Within ML-r²SCAN shifted to the HSE06 gap, calcium scandium gallium sulfide (CaScGaS4) (Imma, no. 74) is found to have a zero-frequency electronic birefringence Δn(0) of 0.052.
Within ML-DFT (r2SCAN), Zr8Nb4Fe6C3N3 (P-3c1, no. 165) is found to have a D(E_F) of 0.409 per eV per atom.